Estimated by a model fitted to DFT

Crystal; Theory; Remark; Ideal work of separation [J/m2]
Ru(0001)/Si(111); estimated r²SCAN+rVV10; this method failed a lab check: work of separation; 4.28
Rh(111)/FeSi-structured CoSi(110) stack; estimated r²SCAN+rVV10; this method has passed no lab check, and failed one on pairs that react; 4.18
InBi(001)/Nb3Al2C(100); estimated r²SCAN+rVV10; -; 2.05
Pm-3m NdCd(110) on Pm-3m LaPd3(100); estimated r²SCAN+rVV10; -; 3.12
monoclinic MoO2(10-1)/ZnPtF6(01-12); estimated r²SCAN+rVV10; this method failed a lab check: work of separation; 1.11
In(001)/Au(111); estimated r²SCAN+rVV10; -; 1.81
CuPd(110)/paratellurite-structured TeO2(101) stack; estimated r²SCAN+rVV10; this method failed a lab check: a work of adhesion's change between two substrates; 0.96
TmOI(001)/MgBr2(0001); estimated r²SCAN+rVV10; -; 0.18